Note: every value here is a machine-learned estimate of the named method's result; none was calculated or measured. Some random noise has been added.

If you need the best-site segregation energy (interface minus semiconductor interior) for a single Mg atom replacing Si at the plane of contact between Ti2Pd and Si(110) (remark: an idealized interface), estimated r2SCAN gives about -2.7 eV.
The estimated r2SCAN number for the interface segregation energy of the Be-on-Si substitution at the interface of Y3Si5 on SiGe(110) (remark: an idealized interface) is -1.4 eV.
Estimated r2SCAN puts the solute segregation energy (energy with the dopant at its preferred interface site less that with it in the semiconductor) for the Er (hcp)/Si(001) interface with N on the Si sublattice (remark: an idealized interface) at about -3.12 eV.
Q: What is the estimated r2SCAN interfacial segregation energy (energy at the preferred interface site, taking the semiconductor interior as zero) for the Zn-on-Si substitution at the plane of contact between VN and Si(001) (remark: an idealized interface)? A: -1.0 eV.
According to estimated r2SCAN, the segregation energy for one Li atom in an interstitial position at the boundary between SiGe(001) and a film of FeB4 (relaxed from COD 1512396) (remark: an idealized interface) equals -0.41 eV.
With the estimated r2SCAN functional, the segregation energy (energy change on moving the dopant from inside the semiconductor to its most stable interface site) for an interface between amorphous Hf0.6Mg0.4O1.6 and Si(001) containing the Be_Si substitutional defect (remark: an idealized interface; a learned potential made the glass) works out to -0.8 eV.
The estimated r2SCAN value of the interfacial segregation energy (energy at the preferred interface site, taking the semiconductor interior as zero) for one P atom in place of a host Si atom at an interface site in the HfRh3 (relaxed from COD 1537856)/Si(111) stack (remark: an idealized interface) is -0.3 eV.
